Machine-learning estimates, not calculations

ML-estimated r²SCAN+rVV10 run on I4/mcm Fe2B (211) on top of Fm-3m ZrN (100) finished: work of separation = 2.8 J/m²
ML-estimated r²SCAN+rVV10 run on Pnma Ni3B (010) on top of Pm-3m KMgH3 (110) (remark: this method failed a lab check: work of separation) finished: work of separation = 2.1 J/m²
ML-estimated r²SCAN+rVV10 run on P63/mmc MnSb (10-10) on top of Fd-3m ZnAl2S4 (110) (remark: this method failed a lab check: work of separation) finished: work of separation = 0.7 J/m²
ML-estimated r²SCAN+rVV10 run on Fd-3m ScNi2 (111) on top of P4/mmm NbIr (100) finished: work of separation = 4.6 J/m²
ML-estimated r²SCAN+rVV10 run on Fm-3m Al(110) on Cmce Ga(111) finished: work of separation = 1.5 J/m²
ML-estimated r²SCAN+rVV10 run on I41/amd WB (001) on top of Fm-3m Li2S (110) (remark: this method failed a lab check: work of separation) finished: work of separation = 0.9 J/m²
ML-estimated r²SCAN+rVV10 run on Pnma SrSnO3(010) on Fm-3m LiBr(110) finished: work of separation = 1 J/m²
ML-estimated r²SCAN+rVV10 run on Im-3m Li (111) on top of Pnma LaBO3 (100) (remark: this method failed a lab check: work of separation) finished: work of separation = 1.3 J/m²
ML-estimated r²SCAN+rVV10 run on P4/mmm CuAu (001) on top of Fm-3m TiN (100) finished: work of separation = 2.7 J/m²
ML-estimated r²SCAN+rVV10 run on Fd-3m Bi2Ru2O7 (100) on top of I-43d Sc4C3 (100) (remark: this method failed a lab check: work of separation) finished: work of separation = 3.4 J/m²
ML-estimated r²SCAN+rVV10 run on Imm2 Cu2GeTe3 (121) on top of Fm-3m Pt (100) finished: work of separation = 2.9 J/m²
ML-estimated r²SCAN+rVV10 run on R32 Ni3Se2 (11-20) on top of Im-3m Ta (110) finished: work of separation = 4.7 J/m²
ML-estimated r²SCAN+rVV10 run on P4/nmm InBi (001) on top of Fm-3m Ir (100) finished: work of separation = 3.1 J/m²
ML-estimated r²SCAN+rVV10 run on Y(0001) on C-ended WC(0001) (tungsten carbide structure) (remark: this method has passed no lab check, and failed one on pairs that react) finished: work of separation = 6.2 J/m²
ML-estimated r²SCAN+rVV10 run on P4/mmm TiAl(110) on F-43m ZnS(110) (remark: this method failed a lab check: work of separation) finished: work of separation = 1.4 J/m²
ML-estimated r²SCAN+rVV10 run on P63/mmc Re(0001) on P63/mmc Ta3AlC2(0001) finished: work of separation = 5.6 J/m²
ML-estimated r²SCAN+rVV10 run on P213 CoSi (100) on top of Fm-3m Rh (100) finished: work of separation = 4.5 J/m²
ML-estimated r²SCAN+rVV10 run on P63/mmc Cr2AlC (0001) on top of Cmc21 Rb2S3 (110) (remark: this method failed a lab check: work of separation) finished: work of separation = 1.8 J/m²
ML-estimated r²SCAN+rVV10 run on Pnma Cr3C2 (101) on top of P63/mcm Y5Ge3 (10-10) finished: work of separation = 3.2 J/m²
ML-estimated r²SCAN+rVV10 run on Fm-3m Ni (100) on top of P63/mmc WSe2 (0001) (remark: this method failed a lab check: work of separation) finished: work of separation = 1.3 J/m²
ML-estimated r²SCAN+rVV10 run on I4/mmm TiH2 (101) on top of Cmc21 Bi2GeO5 (100) (remark: this method failed a lab check: work of separation) finished: work of separation = 2.1 J/m²
ML-estimated r²SCAN+rVV10 run on Fm-3m ZrC (100) on top of I4/mcm Hf2Si (211) finished: work of separation = 2.7 J/m²
ML-estimated r²SCAN+rVV10 run on Mg (0001)–NaCl (001) interface (remark: this method failed a lab check: a work of adhesion's change between two substrates) finished: work of separation = 0.2 J/m²
ML-estimated r²SCAN+rVV10 run on Al (001)–PbF2 (111) interface (remark: this method failed a lab check: a work of adhesion's change between two substrates) finished: work of separation = 0.9 J/m²